- monolayer SnS on TiSe2: ML-r²SCAN+rVV10 work of adhesion W_adh for rigid separation 0.4 J m⁻²
- TiS2/1L-h-BN contact: ML-r²SCAN+rVV10 work of adhesion W_adh for rigid separation 0.3 J m⁻²
- RuO2(110)/1L-HfSe2 contact: ML-r²SCAN+rVV10 work of adhesion W_adh for rigid separation 0.3 J m⁻²
- monolayer WSSe (Se side down) on Mo(111): ML-r²SCAN+rVV10 work of adhesion W_adh for rigid separation 1.2 J m⁻²
- ZrC(100)/1L-Bi2Te3 contact: ML-r²SCAN+rVV10 work of adhesion W_adh for rigid separation 0.5 J m⁻²
- ZrSiS/1L-MoTe2 contact: ML-r²SCAN+rVV10 work of adhesion W_adh for rigid separation 0.3 J m⁻²
- monolayer GeS on CoSi2(111): ML-r²SCAN+rVV10 work of adhesion W_adh for rigid separation 1.2 J m⁻²
- In(101)/1L-PtTe2 contact: ML-r²SCAN+rVV10 work of adhesion W_adh for rigid separation 0.6 J m⁻²
- graphite/1L-SnS2 contact: ML-r²SCAN+rVV10 work of adhesion W_adh for rigid separation 0.3 J m⁻²
- In(101)/1L-WSSe (S side down) contact: ML-r²SCAN+rVV10 work of adhesion W_adh for rigid separation 0.4 J m⁻²
- monolayer ZrSe3 on CoSi2(111): ML-r²SCAN+rVV10 work of adhesion W_adh for rigid separation 0.9 J m⁻²
- monolayer WS2 on Ni(111): ML-r²SCAN+rVV10 work of adhesion W_adh for rigid separation 1.2 J m⁻²
- graphite/1L-MoSSe (S side down) contact: ML-r²SCAN+rVV10 work of adhesion W_adh for rigid separation 0.3 J m⁻²
- Co(0001)/1L-α-In2Se3 (octahedral In down) contact: ML-r²SCAN+rVV10 work of adhesion W_adh for rigid separation 2.2 J m⁻²
- monolayer SnS2 on TaS2: ML-r²SCAN+rVV10 work of adhesion W_adh for rigid separation 0.2 J m⁻²
- PtTe/1L-SnS2 contact: ML-r²SCAN+rVV10 work of adhesion W_adh for rigid separation 0.3 J m⁻²